Predictions of a model fitted to DFT for materials that may not exist (not first-principles results).

Pb2Se3 [C2/c] | ML-r2SCAN and r2SCAN+rVV10 | electronic permittivity: 13.5
SrHf(BO3)2 [#176] | ML-r²SCAN | electronic permittivity by r2SCAN: 3.07
LuCaAlO4 [R3] | ML-HSE | electronic permittivity: 3.18
K2TlVTe4 [#121] | ML-r2SCAN and r2SCAN+rVV10 | electronic permittivity: 8.4